These calculated values have been blurred a little, so none is exact

{"formula": "α-quartz SiO2", "case": "complex formed by Cu at an interstitial site and a Sn atom occupying a Si lattice site", "xc": "approximate hybrid DFT (HSE06)", "pair binding energy (Sn_{Si}[0] + Cu_{i}[2+] → (Sn_{Si}–Cu_{i})[2+], energy released on pairing) [eV]": 0.52}
{"formula": "HfSiO4", "sg": "I41/amd", "case": "F on O's site next to P on Si's site", "xc": "approximate hybrid DFT (HSE06)", "remark": "some electrons of F_O–P_Si(-6) may be the host's own; F_O–P_Si(-6) may not be converged; the host may rearrange around F_O–P_Si(-6); the host may rearrange around F_O(-1); some electrons of P_Si(-5) may be the host's own; P_Si(-5) may not be converged", "pair binding energy (F_{O}[−] + P_{Si}[5−] → (F_{O}–P_{Si})[6−], energy released on pairing) [eV]": 1.61}
{"formula": "baddeleyite-type HfO2", "case": "complex formed by a Nb atom occupying a Hf lattice site and an In atom occupying a Hf lattice site", "xc": "approximate hybrid DFT (HSE06)", "pair binding energy (In_{Hf}[0] + Nb_{Hf}[+] → (In_{Hf}–Nb_{Hf})[+], energy released on pairing) [eV]": 0.56}
{"formula": "HfZrO4", "sg": "Pc, #7", "case": "complex formed by a Mg atom occupying a Hf lattice site and a La atom occupying a Zr lattice site, alloy with ordered site occupancy", "xc": "approximate hybrid DFT (HSE06)", "remark": "the host may rearrange around La_Zr–Mg_Hf(+1); the host may rearrange around La_Zr–Mg_Hf(0)", "(+/0) thermodynamic transition level above the valence band edge [eV]": 0}